Estimates for ideal, clean interfaces

{"compound": "Cmc21 SrBi2Ta2O9(110) on P42/mnm GeO2(110)", "method": "ML-predicted r2SCAN+rVV10", "interfacial work of separation [J m-2]": 1.18}
{"compound": "TiO₂(101) (I4₁/amd)/CuCl(110) (F4̄3m) junction", "method": "ML-predicted r2SCAN+rVV10", "interfacial work of separation [J m-2]": 0.69}
{"compound": "Au(001) on HfSi2(111) (C49 structure)", "method": "ML-predicted r2SCAN+rVV10", "remark": "this method has passed no lab check, and failed one on pairs that react", "interfacial work of separation [J m-2]": 2.44}
{"compound": "V(110) on V2C(110) (ζ-Fe2N structure)", "method": "ML-predicted r2SCAN+rVV10", "remark": "this method has passed no lab check, and failed one on pairs that react", "interfacial work of separation [J m-2]": 4.95}
{"compound": "LaMg₂(111) (Fd3̄m)/Cu₃Al(100) (Pmmn) junction", "method": "ML-predicted r2SCAN+rVV10", "interfacial work of separation [J m-2]": 2.4}
{"compound": "Im-3m Cr(100) on I4/mcm SrS2(112)", "method": "ML-predicted r2SCAN+rVV10", "remark": "this method failed a lab check: work of separation", "interfacial work of separation [J m-2]": 2.61}
{"compound": "Fe(100) (Im3̄m)/SrMg(100) (Pm3̄m) junction", "method": "ML-predicted r2SCAN+rVV10", "interfacial work of separation [J m-2]": 2.72}
{"compound": "Pm-3m NbO(100) on P-3m1 SiTe2(01-11)", "method": "ML-predicted r2SCAN+rVV10", "interfacial work of separation [J m-2]": 2.65}
{"compound": "Ir₂P(110) (Fm3̄m)/TiSb₂(110) (I4/mcm) junction", "method": "ML-predicted r2SCAN+rVV10", "interfacial work of separation [J m-2]": 2.77}
{"compound": "P63/mmc Ti2GaC(0001) on Fm-3m Mg2Sn(111)", "method": "ML-predicted r2SCAN+rVV10", "remark": "this method failed a lab check: work of separation", "interfacial work of separation [J m-2]": 2.27}
{"compound": "I4/mcm Mo5Ge3(101) on Fm-3m BaF2(110)", "method": "ML-predicted r2SCAN+rVV10", "remark": "this method failed a lab check: work of separation", "interfacial work of separation [J m-2]": 0.8}
{"compound": "SrAgP(101̄0) (P6₃/mmc)/LaCuOSe(100) (P4/nmm) junction", "method": "ML-predicted r2SCAN+rVV10", "interfacial work of separation [J m-2]": 0.72}
{"compound": "Pm-3m BaMoO3(111) on Pm-3m Ti3AlC(100)", "method": "ML-predicted r2SCAN+rVV10", "interfacial work of separation [J m-2]": 2.62}
{"compound": "KMgF₃(100) (Pm3̄m)/Cu₂CdGeSe₄(001) (I4̄2m) junction", "method": "ML-predicted r2SCAN+rVV10", "interfacial work of separation [J m-2]": 0.41}
{"compound": "V₃B₂(100) (P4/mbm)/CaAg(111) (Cmcm) junction", "method": "ML-predicted r2SCAN+rVV10", "interfacial work of separation [J m-2]": 2.76}
{"compound": "HfN(100) (Fm3̄m)/Ni₃Sn₄(100) (C2/m) junction", "method": "ML-predicted r2SCAN+rVV10", "interfacial work of separation [J m-2]": 2.85}
{"compound": "Al(110) (Fm3̄m)/KPrO₂(0001) (R3̄m) junction", "method": "ML-predicted r2SCAN+rVV10", "remark": "this method failed a lab check: work of separation", "interfacial work of separation [J m-2]": 0.38}
{"compound": "GeS(100) (Pnma)/LiI(111) (Fm3̄m) junction", "method": "ML-predicted r2SCAN+rVV10", "interfacial work of separation [J m-2]": 0.36}
{"compound": "YSF(0001) (P6₃/mmc)/Ge(111) (Fd3̄m) junction", "method": "ML-predicted r2SCAN+rVV10", "interfacial work of separation [J m-2]": 0.74}
{"compound": "R-3m Ba2PCl(10-14) on Pbam Pb3O4(110)", "method": "ML-predicted r2SCAN+rVV10", "interfacial work of separation [J m-2]": 0.85}
{"compound": "NbPd₃(001) (I4/mmm)/Fe(110) (Im3̄m) junction", "method": "ML-predicted r2SCAN+rVV10", "interfacial work of separation [J m-2]": 5.22}
{"compound": "Pm-3m YMg(100) on P-6m2 TaN(10-11)", "method": "ML-predicted r2SCAN+rVV10", "interfacial work of separation [J m-2]": 3.32}
{"compound": "Pd₇Se₂(001) (P2₁/c)/CuGaS₂(110) (I4̄2d) junction", "method": "ML-predicted r2SCAN+rVV10", "remark": "this method failed a lab check: work of separation", "interfacial work of separation [J m-2]": 1.35}
{"compound": "V₃B₂(201) (P4/mbm)/PdTe(101̄0) (P6₃/mmc) junction", "method": "ML-predicted r2SCAN+rVV10", "interfacial work of separation [J m-2]": 2.73}